Crystal, Space group, Case, Theory, Remark, Result
FeCoPd₄Be₆, "I4̄2m, No. 121", -, ML-DFT-r2SCAN, -, estimated VBM–CBM gap 0.00 eV
TiPt₃Sb₅(0001), "P6₃/mmc, No. 194", -, ML-DFT-r2SCAN, -, specific surface energy 0.55 J m⁻²
SbSe₂, "C2/m, No. 12", "V_Sb⁰ center, Sb-rich growth conditions", ML-r2SCAN+rVV10, -, defect formation enthalpy ΔH_f 2.01 eV
Bi(0001) on Ti-ended TiB2(0001) (aluminium diboride structure), -, -, ML-r2SCAN+rVV10, this method failed a lab check, work of separation W_sep 1.99 J m⁻²